compound	symmetry	theory	elastic stiffness constant C13 [GPa]
Cd3Ta6Si4O26	P-62m	ML-r2SCAN	108
GaLiF4	P21/c, #14	ML-r2SCAN	44
Mn2LaZn	P4/mmm, #123	ML-r2SCAN	35
In3NbMg2	Cmmm, #65	ML-r2SCAN	46
Pb16Rh3Pt9Pd4	P21, #4	ML-r2SCAN	91
YHf2Zr2N5	Imma	ML-r2SCAN	156
V2NiRu3	R3m	ML-r2SCAN	174
ZrNbPdSi2	C2/m	ML-r2SCAN	115
Ni2CoCa4P5	C2/m, #12	ML-r2SCAN	44
Hf3Y2Dy3Ge2	P-1, #2	ML-r2SCAN	43
NaCeAs2P2O12	P21/c	ML-r²SCAN+U	38
CuPd2Mg4	R-3m, #166	ML-r2SCAN	54